Predictions of a model fitted to DFT for materials that may not exist.

Calculations on the (11-20) surface of LiLa3Rh8 (R3m) with ML-RPBE yield a ΔE$_{ads}$(CH$_3$) at the RPBE level of 0.41 eV.
With ML-RPBE, we obtain for the tetragonal Rh$_5$HgGa$_4$(101) surface (P4/mmm) a hydrogen adsorption energy calculated with the RPBE functional of -0.29 eV.
Calculations on the tetragonal La$_2$YInN(112) surface (P4/mmm) with ML-RPBE yield a hydrogen adsorption energy calculated with the RPBE functional of -0.85 eV.
With ML-BEEF-vdW, on RPBE's structures, we obtain for the orthorhombic CrThN$_2$(100) surface (Pmmn) an O adsorption energy (BEEF-vdW) of -1.81 eV.
With an ML model of the study of adsorption in HSE06 (starting from r2SCAN's structures), we obtain for the (10-1) surface of ZnIn2O4 (P21) a S adsorption energy (HSE06) of 0.69 eV.
Calculations on the (100) surface of Sc3NiSb7 (Pnma) with ML-RPBE yield a nitrogen adsorption energy calculated with the RPBE functional of -0.03 eV.
Calculations on the triclinic Li$_3$Ag$_9$Sb$_4$($\bar{1}$11) surface (P1) with ML-RPBE yield a nitrogen adsorption energy calculated with the RPBE functional of 1.54 eV.
With ML-r²SCAN, we obtain for the rhombohedral TcVO$_3$(11$\bar{2}$0) surface (R3c) a *CO adsorption energy ΔE from r2SCAN of -1.67 eV.